According to ML-r²SCAN+U, Mg9Mn4Fe9O30 (P3) has a mean phonon frequency of 386 cm-1.
According to ML-r2SCAN, Lu2Mg2S4O17 (Cm) has a mean phonon frequency of 497 cm-1.
At the ML-r²SCAN+rVV10 level, Rb2Sr2Pd3Se7 (P-3) shows a mean phonon frequency of 123 cm-1.
According to ML-r2SCAN, Nd2SiO5 (P21/c) has a mean phonon frequency of 391 cm-1.
At the ML-r²SCAN+rVV10 level, DyNi3As2 (C2/m) shows a mean phonon frequency of 168 cm-1.
According to ML-r2SCAN, Ca4InTaO8 (Cmmm) has a mean phonon frequency of 315 cm-1.
At the ML-r2SCAN level, CsC4O2N2H3S (C2/m) shows a mean phonon frequency of 894 cm-1.
According to ML-r²SCAN+U, NbZnCoMoO8 (C2/m) has a mean phonon frequency of 389 cm-1.